# Predictions of a model fitted to DFT for possibly hypothetical materials

Hf(CN2)2 [Pnnm, no. 58] was studied in ML-r²SCAN+rVV10, where its elastic shear modulus equals 21 GPa. Within ML-r2SCAN, Tl3Ag2B2SbS7 [P-1] is found to have a static dielectric constant κ of 20. Within ML-r2SCAN, Ca4Ba3Sb (100) [I4/mmm, no. 139] is found to have a γ_surf of 0.4 J m⁻². rhombohedral PbZrO3 [R3c, no. 161] was studied in ML-r2SCAN, where its enthalpy of formation equals -2.7 eV atom⁻¹. A substitutional tin impurity at the nitrogen site in SrCN2 [R-3m, no. 166] (in the growth that favours it most) was studied in ML-r²SCAN with HSE06 band edges (remark: further charges may be stable), where its defect formation energy at mid-gap equals 4.2 eV. Hf4GaSnN2 [R-3m, no. 166] was studied in ML-r2SCAN, where its resistivity ρ at 300 K equals 27 uOhm cm. non-crystalline ZnO-La2O3-SiO2-ZrO2 (molar ratio 50.9:18.3:18.9:11.8) was studied in ML-r²SCAN+rVV10 (remark: a learned potential made the glass), where its formation energy equals -2.8 eV atom⁻¹. Within ML-r2SCAN, TbInSiO5 (11-1) [C2/c, no. 15] is found to have a γ_surf of 1.2 J m⁻². Within ML-r²SCAN+D3, non-crystalline Te53Ge42As5 (remark: a learned potential made the glass) is found to have a formation energy of 0.1 eV atom⁻¹. Within an ML model of a learned potential, non-crystalline As54S46 is found to have a density ρ of 3.3 g cm⁻³. thallium (0001) bonded to B-ended magnesium diboride (0001) was studied in ML-r²SCAN+rVV10 (remark: this method failed a lab check), where its work of separation equals 1.9 J m⁻². amorphous Li88Sc12 oxynitride with 13% N was studied in ML-r2SCAN (remark: a learned potential made the glass), where its static relative permittivity εr equals 10. Sc2Mn8Nb3Ga4Ru3 [P1, no. 1] was studied in ML-r2SCAN, where its bulk modulus B0 equals 119 GPa. Within ML-HSE06+D3, PtSe2 [R-3m] is found to have a high-frequency dielectric constant of 13. A substitutional silicon impurity at the gallium site in GaTeCl [Pnnm, no. 58] was studied in ML-HSE06 (remark: further charges may be stable), where its acceptor level (0/-1) above Ev equals 2.4 eV. ReP2 [C2/m] was studied in ML-PBEsol + SOC, where its resistivity ρ at 300 K equals 56 uOhm cm.